Surrogate-model predictions

A Mn dopant on a C site next to a N dopant on a C site in 3C-SiC was studied in ML-predicted HSE06 hybrid DFT (remark: shallow levels aren't counted), where its (+2/+1) defect level above the top of the valence band equals 0.92 eV.
Within ML-predicted HSE06 hybrid DFT, a pair made of vanadium at an interstitial site and Nb incorporated on the Ga sublattice in wurtzite GaN (remark: shallow levels aren't counted) is found to have a (+4/+3) defect level above the top of the valence band of 1.01 eV.
Within ML-estimated HSE06 hybrid DFT, Mg on Al's site next to Sb on Al's site in θ-Al2O3 (C2/m) (remark: shallow levels aren't counted) is found to have a (+1/-1) defect level above the top of the valence band of 4.25 eV.
Fe on Al's site next to Sb on Al's site in wurtzite AlN (P63mc) was studied in ML-predicted HSE06 hybrid DFT (remark: shallow levels aren't counted), where its (0/-1) defect level above the top of the valence band equals 4.08 eV.